Machine-learning estimates, not calculations

crystal & symmetry & case & functional & remark & result \\
\hline
zinc-blende BAs & - & complex of Ti at a B site and Ti in place of one B atom & surrogate HSE06 & - & binding energy (positive if they attract) (Ti_B(0) + Ti_B(0) → Ti_B–Ti_B(0)) 0.3 eV \\
wurtzite GaN & - & O_N substitution next to a C interstitial & ML-HSE06 & shallow levels aren't counted & transition level above valence band (0/-1) 3.12 eV \\
SnO & P4/nmm & Ta migration by the interstitial mechanism, tetragonal, charge +5 & ML-predicted HSE06 & - & migration barrier 1.49 eV \\
2H-MoS2 & - & Cl interstitial in the first coordination shell of substitutional Mg on the Mo site & estimated HSE06 & shallow levels aren't counted & ε(-1/-2) measured down from the conduction band edge 0.52 eV \\
TiSi2 & Fddd & interstitial O, C54 & ML-predicted r2SCAN & - & long-range migration barrier 1.06 eV \\
bixbyite Y2O3 & - & F occupying one O site directly beside interstitial C & ML-predicted HSE06 & shallow levels aren't counted & transition level below conduction band (-1/-2) 0.31 eV \\
diamond-cubic Ge & - & extra, interstitial carbon atom next to a potassium atom at an interstitial site & ML-HSE06 & shallow levels aren't counted & transition level above valence band (+1/0) 0.45 eV \\
zinc-blende GaAs & - & Si at a site normally held by Ga next to Sb on the Ga sublattice & ML-predicted HSE06 & shallow levels aren't counted & +2/+1 ionization level above the VBM 1.24 eV \\
InP & F-43m & Bi_i, q = +1, zinc-blende & ML-HSE06 & - & migration energy 1.01 eV \\
4H-SiC & - & Sc_Si substitution beside fluorine on the silicon site & ML-HSE06 & shallow levels aren't counted & +2/+1 ionization level above the VBM 0.55 eV \\
wurtzite BeO & P63mc & Cl on O's site next to F on O's site & estimated HSE06 & - & binding energy of the -2 complex 2.07 eV \\
anatase TiO2 & - & complex of one Te atom in place of a host O atom and Mo on the Ti sublattice at nearest-neighbour separation & ML-estimated HSE06 & shallow levels aren't counted & transition level for +6/+4 relative to the VBM 1.4 eV \\
hafnon (HfSiO4) & - & nearest-neighbor pair of a vacant silicon site and substitutional iron on the hafnium sublattice & estimated HSE06 & - & binding energy (positive if they attract) (Fe_Hf(-1) + v_Si(-1) → Fe_Hf–v_Si(-2)) 0.35 eV \\
monoclinic HfO2 & - & W on the Hf site paired with a Ni_i interstitial & ML-predicted HSE06 & - & defect-pair binding energy for W_Hf(+2) + Ni_i(+1) → W_Hf–Ni_i(+3) -0.25 eV \\
In0.5Ga0.5As, with In and Ga in alternate (001) planes (the real alloy is mostly random) & - & complex of one Si atom in place of a host Ga atom and Mg on the In sublattice at nearest-neighbour separation & ML-estimated HSE06 & - & binding energy with pair and constituents neutral 0.9 eV \\
α-CaF2 & - & nearest-neighbour configuration of substitutional Se on the F site and Y occupying one Ca site & ML-estimated HSE06 & shallow levels aren't counted & +1/0 thermodynamic level below the CBM 5.86 eV \\
Y3Al5O12 & Ia-3d & mobile interstitial Pd, q = +1, garnet & ML-predicted r2SCAN & - & hopping barrier for long-range diffusion 0.5 eV \\
ZnTe & F-43m & P at a Te site beside a Mo atom occupying a Zn site & ML-estimated HSE06 & - & reaction energy gain for Mo_Zn(0) + P_Te(-1) → Mo_Zn–P_Te(-1) 0.23 eV \\
cuprite (Cu2O) & - & C_i-Li_i pair & estimated HSE06 & - & stabilization energy of the pair in C_i(-1) + Li_i(+1) → C_i–Li_i(0) 1.29 eV \\
monoclinic ZrO2 & P21/c & interstitial Mn atom next to the Zr monovacancy & surrogate HSE06 & - & binding energy of the neutral pair 7.11 eV \\
InGaZnO4 & P2/m & Li_Zn-Zr_Ga pair, an ordered alloy & estimated HSE06 & shallow levels aren't counted & E(+1/0) − E_VBM 0.22 eV \\
HfZrO4 & Pc & La on Zr's site next to Na on Zr's site, an ordered alloy & ML-estimated HSE06 & - & stabilization energy of the pair in La_Zr(0) + Na_Zr(+1) → La_Zr–Na_Zr(+1) 0.73 eV \\
zinc-blende ZnS & - & I on S moving with a neighbouring V_S carrying total charge -1 & estimated HSE06 & - & energy barrier for diffusion (excluding formation) 3.11 eV \\
β-Si3N4 & - & Ga_N substitution next to Mg replacing a Si atom & estimated HSE06 & - & binding energy of the neutral pair 4.53 eV \\
monoclinic Ga2O3 & - & Cr_i-Ga_i pair & estimated HSE06 & shallow levels aren't counted & distance of the +3/+1 level below the conduction band 0.72 eV \\
zircon-type ZrSiO4 & - & Hf in place of one Si atom next to a V_O vacancy & estimated HSE06 & - & binding energy (positive if they attract) (between neutral defects) 0.24 eV \\
zinc-blende ZnSe & - & V_Zn-Mn_i pair & ML-HSE06 & shallow levels aren't counted & ε(+1/0) − E_V 0.85 eV \\
wurtzite AlN & - & Sr at an Al site beside Hf on the Al site & surrogate HSE06 & - & complex binding energy, Hf_Al(0) + Sr_Al(-1) → Hf_Al–Sr_Al(-1) 0.26 eV \\
α-quartz SiO2 & P3221 & Ca on Si's site next to interstitial H & ML-estimated HSE06 & - & complex binding energy, Ca_Si(+1) + H_i(+1) → Ca_Si–H_i(+2) 1.09 eV \\
alpha-Al2O3 & R-3c & complex of a single Cr interstitial and an empty O lattice site at nearest-neighbour separation & ML-estimated HSE06 & - & binding energy (positive if they attract) (v_O(+1) + Cr_i(+1) → v_O–Cr_i(+2)) 1.41 eV \\
zinc-blende GaP & F-43m & H_i-Li_i pair & ML-predicted HSE06 & shallow levels aren't counted & +2/0 ionization level above the VBM 0.7 eV \\
diamond & - & P_C-H_i complex & ML-predicted HSE06 & shallow levels aren't counted & +2/+1 level relative to the VBM 0.53 eV \\